A fitted model's guesses for possibly hypothetical materials (not calculations)

CsRb4LiIr2F12 [Pmn21] | ML-r²SCAN | hole mass: 38 m_e